ML-r2SCAN+rVV10 gives Au(001) on a ThO$_{2}$(111) substrate (remark: this method failed a lab check) an ideal work of separation of 0.84 J/m2.

ML-HSE06 with spin-orbit coupling where it matters, averaged at 300 K, over all directions gives AgIn2AsS2 in I-4m2 a direction-averaged hole mass from HSE06 of 0.65 m_0.

ML-DFT (r2SCAN) gives Fe$_{5}$Cd$_{4}$CsS$_{12}$ in P2$_{1}$ an estimated E$_{gap}$ of 1.06 eV.

ML-DFT (r2SCAN) gives the (2 0 $\bar{1}$) face of Ga$_{3}$ZnY$_{3}$ in C2/m an E$_{ads}$(C) from r2SCAN of 2.09 eV.

ML-r2SCAN+rVV10 gives the Zn(0001)/InGaSb$_{2}$(100) [zincblende (110)] interface, coincidence cell 2 (remark: this method failed a lab check) an ideal work of separation of 0.62 J/m2.

ML-r2SCAN+rVV10 with HSE06 band edges predicts that CdZnTe$_{2}$(100) [zincblende (110)] deposited on AlSb(110) has a valence band offset of CdZnTe$_{2}$ with respect to AlSb of -0.44 eV.

ML-DFT (r2SCAN) gives SrBa3Mg4Si8O24 in P2 an estimated E$_{gap}$ of 5.57 eV.

ML-DFT (r2SCAN) predicts that Ti$_{3}$Cd$_{2}$O$_{8}$ in C2/m has a formation energy per atom of -2.71 eV per atom.

ML-r2SCAN+rVV10 predicts that the La$_{2}$BiO$_{2}$(103)/TiS$_{3}$(001) interface (remark: this method failed a lab check) has an ideal work of separation of 0.81 J/m2.

ML-r2SCAN+rVV10 gives C$_{9}$H$_{9}$NO$_{3}$S in P$\bar{1}$ a shear modulus of elasticity of 5.8 GPa.

ML-r2SCAN+rVV10 predicts that Te$_{0.62}$Ge$_{0.2}$Ti$_{0.1}$Al$_{0.08}$O$_{1.96}$ glass (remark: a learned potential made the glass) has an energy of formation of -1.56 eV per atom.

ML-r2SCAN+rVV10 predicts that the (010) surface of BiSb15Br48 in Cm has a γ$_{surf}$ of 0.17 J/m2.

ML-hybrid DFT (HSE06) gives Ga$_{2}$SiPo in I$\bar{4}$2d an estimated E$_{gap}$ of 0.90 eV.

ML-r2SCAN+rVV10 with HSE06 band edges predicts that a V$_{As}$ center in Hg$_{2}$Sn$_{3}$ZnAs$_{6}$ in I$\bar{4}$2d (remark: further charges may be stable) has a transition level ε(0/+) measured from the VBM of 0.05 eV.

ML-DFT (r2SCAN) predicts that the (0 1 0) face of Mo$_{6}$HfNa$_{8}$O$_{24}$ in C2/m (from the bulk band edges) has an ionization potential (IP) of 7.51 eV.

ML-r2SCAN+rVV10 predicts that single-layer antimonene/HfN(100) has a work of adhesion W$_{adh}$ for rigid separation of 1.75 J/m2.